## RbScSb2S7 (space group C2)
ML-r²SCAN results
r2SCAN gap without the coupling: 1.86 eV

## TlSrP (space group P-62m)
ML-r²SCAN results
r2SCAN gap without the coupling: 0.41 eV

## CsLi4HoO4 (space group P21/c)
ML-r²SCAN results
remark: 4f levels left out
r2SCAN gap without the coupling: 4.44 eV

## Li6MoN4 (space group P21)
ML-r²SCAN results
r2SCAN gap without the coupling: 3.21 eV

## RbKNa2I4 (space group P2/m)
ML-r²SCAN results
r2SCAN gap without the coupling: 4.41 eV

## AgScHfS4 (space group Imma)
ML-r²SCAN results
r2SCAN gap without the coupling: 1.00 eV

## Sr2CdCoO2Te2 (space group P3m1)
ML-r²SCAN results
r2SCAN gap without the coupling: 1.22 eV

## Y36W5SeO72 (space group P-1)
ML-r²SCAN results
r2SCAN gap without the coupling: 3.03 eV

## Ca2YSbO6 (space group R-3)
ML-r²SCAN results
r2SCAN gap without the coupling: 4.77 eV

## Cs2Rb4Sn3I6F12 (space group C2/c)
ML-r²SCAN results
r2SCAN gap without the coupling: 2.59 eV

## Na2Mg3H14RhW (space group P-3m1)
ML-r²SCAN results
r2SCAN gap without the coupling: 1.38 eV

## Sn(NH3)BrCl (space group I-4)
ML-r²SCAN results
r2SCAN gap without the coupling: 3.00 eV

## Ag2InAlTe4 (space group C2/c)
ML-r²SCAN results
r2SCAN gap without the coupling: 0.92 eV

## O12H12Cu2N8 (space group P21/c)
ML-r²SCAN results
r2SCAN gap without the coupling: 1.56 eV

## Na5BrCl4 (space group C2/c)
ML-r²SCAN results
r2SCAN gap without the coupling: 5.54 eV

## C13H11FO4 (space group P21)
ML-r²SCAN results
r2SCAN gap without the coupling: 3.28 eV